Output of a DFT surrogate for known or invented materials (not simulated directly)

At the ML-DFT (r2SCAN) level, the (100) surface of Ba2Au3Sn (Imm2) shows a WF of 3.08 eV.

At the ML-DFT (r2SCAN) level, the (1 0 2) surface plane of HgInAlSe$_{4}$ (I$\bar{4}$, #82) shows a γ$_{surf}$ of 0.44 J/m2.

At the ML-r²SCAN+rVV10 level, Na2NpBr6 (P-31m) shows an effective mass of electrons of 23.7 m_e.

According to ML-DFT (r2SCAN), Sr$_{8}$Y$_{3}$Mg$_{21}$Ni$_{14}$Pt$_{2}$ (P3m1, #156) has a G of 22.4 GPa.

At the ML-r²SCAN+rVV10 level, bilayer Cu2IrS4 (remark: this method failed a lab check) shows a work of separation of 0.462 J/m2.

According to ML-RPBE, the (1 1 0) surface plane of V$_{2}$CoGa (F$\bar{4}$3m, #216) has an E$_{ads}$(H) from RPBE of -0.81 eV.

At the ML-r²SCAN+rVV10 level, PdS$_{2}$ monolayer in contact with ZrSiTe shows a work of adhesion W$_{adh}$ for rigid separation of 0.27 J/m2.

According to ML-DFT (r2SCAN), the Al–Ga antisite pair in AlGa$_{3}$ (P$\bar{4}$m2, #115) (charge: 0) has a site-exchange energy for two neighboring atoms of 0.00 eV.

At the ML-hybrid DFT (HSE06) level, W$_{3}$Te$_{2}$S$_{4}$ (P3m1, #156) shows an estimated band gap of 0.22 eV.

According to ML-hybrid DFT (HSE06), interstitial Se in Be2CdSe2S (C2/m) (remark: further charges may be stable) has a transition level ε(+/0) measured from the VBM of 0.55 eV.

According to ML-r²SCAN with hybrid band edges, after melting in r²SCAN, an amorphous Si$_{0.8}$Y$_{0.2}$O$_{1.16}$N$_{0.5}$/Si gate stack (remark: this method failed a lab check) has a conduction band discontinuity (barrier for electrons) of 2.13 eV.

At the ML-DFT (r2SCAN) level, amorphous Y80B20 oxynitride with 12% N (remark: a learned potential made the glass) shows a DC dielectric constant of 17.2.